a-Co₀.₄₃Si₀.₀₈H₀.₄₉ (mass density 2.284 g cm⁻³) by ML-r²SCAN+rVV10 (remark: a learned potential made the glass) -> formation energy E_f 0.20 eV/atom
a-Ta₀.₉₅Pb₀.₀₅O₂.₄₃ by ML-r²SCAN+rVV10 (remark: a learned potential made the glass) -> formation energy E_f -2.98 eV/atom
amorphous Ni78Y22 oxide by ML-r²SCAN+rVV10 (remark: a learned potential made the glass) -> formation energy E_f -2.07 eV/atom
amorphous Zr65Pb18Si17 oxide by ML-r²SCAN+rVV10 (remark: a learned potential made the glass) -> formation energy E_f -3.23 eV/atom